ML-r2SCAN meta-GGA predicts that the NbPd$_{3}$/N-terminated diamond(100) contact has an interfacial energy of 3.47 J m⁻².